# Predictions of a model fitted to DFT for real and hypothetical materials

ML-DFT (r2SCAN) run on Li4CaF6 (space group P4/mmm), at 300 K finished: heat-capacity-weighted mean anharmonic linewidth relative to frequency (%) = 5.69
ML-DFT (r2SCAN) run on Sn3Sc (space group P63/mmc, #194) finished: light transmittance τv of a 10 nm layer = 13.9 %